| Crystal | Symmetry | Method | Energy of the lowest non-ferromagnetic order relative to the ferromagnetic state [meV per magnetic atom] |
|---|---|---|---|
| monoclinic Y₄GeMoO₉ | Pm, #6 | ML-r2SCAN | -9 |
| rhombohedral Mn₃Zn | R3̄m, #166 | ML-r2SCAN | -149 |